Surrogate-model predictions

α-Al2O3, molybdenum on the aluminum site paired with substitutional strontium on the aluminum sublattice by estimated HSE06 → binding energy of the neutral pair 3.94 eV
zinc-blende SiGe, one O atom in an interstitial position adjacent to Sn substituting for Ge, an ordered alloy by ML-HSE06 → energy lowering upon pairing, Sn_Ge(0) + O_i(0) → Sn_Ge–O_i(0) 0.02 eV
crystalline InGaZnO4, with Ga and Zn ordered in rows, Be substituting for Ga with one Mg atom in place of a host Zn atom as its nearest neighbour by ML-estimated HSE06 → equilibrium binding energy at mid-gap 0.04 eV
4H-SiC, complex of one Cl atom in place of a host C atom and F on the C sublattice at nearest-neighbour separation by ML-HSE06 → complex binding energy, Cl_C(0) + F_C(+1) → Cl_C–F_C(+1) 1.51 eV
HfO2 (Pca21), complex of a Si_Hf substitution and interstitial beryllium by ML-estimated HSE06 → energy gain upon Si_Hf(0) + Be_i(0) → Si_Hf–Be_i(0) 1.7 eV
ZnTe (F-43m), complex of H at an interstitial site and Ga at a site normally held by Zn at nearest-neighbour separation by ML-HSE06 → neutral complex dissociation energy 2.98 eV
CaF2 (Fm-3m), Sn on the Ca sublattice in the first coordination shell of the N_i defect by ML-predicted HSE06 → E_B (neutral) 2.06 eV
2H-WS2, complex of B substituting for W and substitutional B on the W site at nearest-neighbour separation by ML-HSE06 → binding energy (positive if they attract) (B_W(-1) + B_W(-1) → B_W–B_W(-2)) 0 eV
germanium, Ga in place of one Ge atom paired with Te on the Ge site by ML-estimated HSE06 → binding energy (Fermi level at the conduction band's bottom) 0.83 eV
α-quartz GeO2, iron on the germanium site next to titanium at a germanium site by estimated HSE06 → energy released by the reaction Fe_Ge(+1) + Ti_Ge(0) → Fe_Ge–Ti_Ge(+1) 0.29 eV
zinc-blende GaAs, Cu on Ga's site next to Ge on Ga's site by ML-predicted HSE06 → binding energy (positive if they attract) (Cu_Ga(-2) + Ge_Ga(+1) → Cu_Ga–Ge_Ga(-1)) 0.58 eV
HfZrO4 (Pc), complex of the Ag_Hf substitutional defect and a single Na interstitial at nearest-neighbour separation, an ordered alloy by ML-predicted HSE06 → neutral-state association energy 5.27 eV
low quartz (SiO2), Na interstitial in the first coordination shell of a single Ca atom replacing Si by ML-predicted HSE06 → binding energy (positive if they attract) (between neutral defects) 6.92 eV
zinc-blende CdTe (F-43m), first-neighbour pair formed by As on the Te sublattice and Be at a site normally held by Cd by ML-estimated HSE06 → energy lowering upon pairing, As_Te(+1) + Be_Cd(0) → As_Te–Be_Cd(+1) 0.17 eV
diamond cubic elemental silicon, substitutional Ga dopant next to the vanadium interstitial by estimated HSE → binding energy (positive if they attract) (Ga_Si(-1) + vanadium_i(+2) → Ga_Si–vanadium_i(+1)) 1.1 eV
zinc-blende InP (F-43m), Ba on In's site next to Sb on In's site by ML-HSE06 → binding energy when E_F lies at the conduction band's bottom 0.43 eV
baddeleyite (ZrO2), nearest-neighbor pair of a C_i interstitial and a F atom occupying an O site by ML-HSE06 → binding energy (positive if they attract) (F_O(+1) + C_i(+4) → F_O–C_i(+5)) -0.62 eV
wurtzite GaN (P63mc), Fe replacing a Ga atom paired with Ga at a N site by ML-HSE06 → complex binding energy, Fe_Ga(0) + Ga_N(+1) → Fe_Ga–Ga_N(+1) 1.65 eV
anatase TiO2, complex of sulfur substituting for oxygen and interstitial copper by ML-HSE06 → energy released by the reaction S_O(+4) + Cu_i(+1) → S_O–Cu_i(+5) -0.07 eV
rocksalt MgO, Ni interstitial paired with the vanadium interstitial by ML-predicted HSE06 hybrid DFT → binding energy (positive if they attract) (Ni_i(0) + vanadium_i(0) + e⁻ → Ni_i–vanadium_i(-1)) 0.88 eV
wurtzite AlN, 1NN complex of Li occupying one Al site with I on the N sublattice by ML-predicted HSE06 → Fermi-level-dependent binding energy at mid-gap 3.33 eV
β-Si3N4, 1NN complex of Sn substituting for Si with La substituting for Si by ML-predicted HSE06 → binding energy (positive if they attract) (La_Si(+1) + Sn_Si(0) → La_Si–Sn_Si(+1)) 0.28 eV
β-Ga2O3, complex formed by a vanadium interstitial defect and a tungsten-for-gallium substitution by ML-predicted DFT-HSE06 → pair binding energy (energy released on pairing) for neutral pair from neutral constituents 0.79 eV
tetragonal SrTiO3, Ga substituting for O in the first coordination shell of Be at a site normally held by Ti by surrogate HSE06 → charge-conserving binding energy for Be_Ti(0) + Ga_O(+5) → Be_Ti–Ga_O(+5) 2.01 eV